Values estimated by a neural network for materials that may not exist:

ML-r2SCAN predicts that Rb3Li2Sn9 in Immm has a bulk modulus of 24.3 GPa.
ML-HSE06 predicts that FrCa5YMg5O12 in P-1 has an estimated band gap of 4.97 eV.
ML-HSE06 gives a (130)-oriented Cs2Cu2HfSe4 surface in C222 (from the bulk band edges) an ionization potential of 4.57 eV.
ML-r²SCAN+rVV10 predicts that rhombohedral indium monoselenide (0001) with a tungsten carbide (11-20) overlayer (remark: this method failed a lab check) has a work of separation of 1.07 J/m².